Machine-learning estimates, not calculations

Task: estimate the estimated r²SCAN+rVV10 result for the HfSi(111)–Tl(0001) interface (remark: this method has passed no lab check, and failed one on pairs that react).
Answer: work of interfacial separation per unit area 1.36 J/m^2

Task: estimate the estimated r²SCAN+rVV10 result for Tl(10-10) with a CuS(0001) overlayer.
Answer: interface separation energy 1.07 J/m^2

Task: estimate the estimated r²SCAN+rVV10 result for P63/mmc Zr(0001) on Pbcm PbO(100) (remark: this method failed a lab check: work of separation).
Answer: interface separation energy 1.17 J/m^2

Task: estimate the estimated r²SCAN+rVV10 result for tetragonal HfO2(001) with a GeS(100) overlayer.
Answer: interface separation energy 0.36 J/m^2

Task: estimate the estimated r²SCAN+rVV10 result for Cr2AlC(0001) with a LaCu2(0001) overlayer.
Answer: interface separation energy 3.75 J/m^2

Q: What does estimated r²SCAN+rVV10 give for AlInN2(100) [wurtzite (11-20)] with a Si(110) overlayer?
A: The interface separation energy is 2.5 J/m^2.

Task: estimate the estimated r²SCAN+rVV10 result for P63/mmc Nb2GaC(0001) on P63/mmc PtSn(10-10).
Answer: interface separation energy 3.31 J/m^2

Q: What does estimated r²SCAN+rVV10 give for ScB2(10-11) with a TaB2(10-11) overlayer?
A: The interface separation energy is 5.63 J/m^2.

Task: estimate the estimated r²SCAN+rVV10 result for ThRh3(100) with a Ta(111) overlayer.
Answer: interface separation energy 5.98 J/m^2

Q: What does estimated r²SCAN+rVV10 give for tetragonal ZrO2(101) with a CoPt(001) overlayer (remark: this method failed a lab check: work of separation)?
A: The interface separation energy is 1.83 J/m^2.

Task: estimate the estimated r²SCAN+rVV10 result for Rb2S(111) with a Ba4Sb2O(101) overlayer.
Answer: interface separation energy 0.5 J/m^2

Task: estimate the estimated r²SCAN+rVV10 result for Ir(111) on BaF2(111) (fluorite structure) (remark: this method failed a lab check: a work of adhesion's change between two substrates).
Answer: work of interfacial separation per unit area 0.59 J/m^2